Crystal; Symmetry; Theory; Debye temperature from the first moment of the phonon density of states [K]
hexagonal RaCuCO₃F₂; P6₃/m; ML-r2SCAN; 799